* cubic Cu(100)/rhombohedral BaGeF6(10-10) interface: ML-r2SCAN+rVV10 (remark: this method failed a lab check) ideal work of separation 0.3 J/m^2
* tetragonal InGaP2(100) [zincblende (110)]/tetragonal ZrO2(100) interface: ML-r2SCAN+rVV10 (remark: this method failed a lab check) ideal work of separation 0.9 J/m^2